Crystal & Space group & Method & Free-carrier plasma frequency [eV] \\
\hline
Y4Rh7As6 & Im-3m & ML-r2SCAN meta-GGA & 2.5 \\